Calculated results with some random noise added

theta-Al2O3 [C2/m], Hf on Al's site
functional: approximate hybrid DFT (HSE06)
(+/0) thermodynamic transition level below the conduction band edge: 0.56 eV

rhombohedral LaAlO3 [R-3c], F on O's site next to interstitial H
functional: approximate hybrid DFT (HSE06)
(2+/0) thermodynamic transition level below the conduction band edge: 0.75 eV